None of the values below was calculated or measured; each is a machine-learned estimate of what the named method would yield. Some random noise has been added.

If surrogate r2SCAN is used for an interstitial boron atom sitting between the HfIr3 film and the Si(100) surface (remark: an idealized interface), the resulting best-site segregation energy is about -2.8 eV.
In the case of an interface between Ir and Si(100) containing tin occupying one Si site (remark: an idealized interface), the best-site segregation energy from surrogate r2SCAN is -0.9 eV.
For reference, the surrogate r2SCAN interface segregation energy for a single palladium interstitial at the interface of TaSi2 on Ge(110) (remark: an idealized interface) is -1.77 eV.
Entry for an interstitial copper atom in the interfacial region of TaYO4/Si(100) (remark: an idealized interface; a learned potential made the glass): surrogate r2SCAN bulk-to-interface segregation energy = about -0.78 eV.
Note on beryllium on the Si sublattice at the interface that Si(110) forms with Zr5Te4 (remark: an idealized interface): segregation energy (minimum dopant energy over interface sites minus its energy within the semiconductor) with surrogate r2SCAN is about -2.3 eV.
With exchange and correlation described by surrogate r2SCAN, the segregation energy for a single iron interstitial at the Bi/Ge(111) interface (remark: an idealized interface) is -1.1 eV.
Turning to the Ag_i defect in the interfacial region of Tl/Si(100) (remark: an idealized interface), the surrogate r2SCAN segregation energy (energy change on moving the dopant from inside the semiconductor to its most stable interface site) amounts to -2.2 eV.
The surrogate r2SCAN functional places the segregation energy (energy change on moving the dopant from inside the semiconductor to its most stable interface site) for an interface between TiOs (relaxed from COD 1537945) and Si(111) containing a substitutional selenium atom (remark: an idealized interface) at about -1.87 eV.
For a system consisting of tin on the Si sublattice placed at the Al0.9Mg0.1O1.45-on-SiGe(100) interface (remark: an idealized interface; a learned potential made the glass), the surrogate r2SCAN bulk-to-interface transfer energy (dopant energy at the best interface site minus that in the semiconductor) is 0.0 eV.
The surrogate r2SCAN data give the segregation energy for antimony on a host lattice site in the interfacial region of Sc/SiGe(110) (remark: an idealized interface) as about -1.8 eV.
